A fitted model's guesses for known or invented materials:

formula & symmetry & method & result \\
\hline
K$_{2}$MgO$_{6}$H$_{6}$ & R$\bar{3}$, rhombohedral & ML-r2SCAN & refraction index 1.547 \\
AgNaKCsI$_{4}$ & Cm, monoclinic & ML-r2SCAN+rVV10 shifted to the HSE06 gap & photon energy hν at the 1 per micron onset of direct absorption 3.88 eV \\
Mn$_{3}$Zr$_{7}$MgHf$_{3}$B$_{3}$ & Fd$\bar{3}$m, cubic & ML-r2SCAN & magnetic moment per atom 0.001 Bohr magnetons per atom \\
Sn$_{2}$Mg$_{6}$Si & Immm, orthorhombic & ML-r2SCAN & speed of sound (transverse waves) 3.54 km s⁻¹ \\
Cr10H10K2O8S2 & P21/c & ML-r2SCAN+rVV10 shifted to the HSE06 gap & birefringence Δn at 589 nm 0.237 \\
Ni$_{9}$Rh$_{2}$Ba & R$\bar{3}$m, rhombohedral & ML-r2SCAN & vibrational Helmholtz energy A$_{vib}$ at 50 K 32.0 meV per atom \\
SnF$_{4}$ & I$\bar{4}$3m, cubic & ML-r2SCAN+rVV10 shifted to the HSE06 gap & constringence 65 \\
TlLa(CO3)2 & C2/c & ML-HSE06 & birefringence 0.133 \\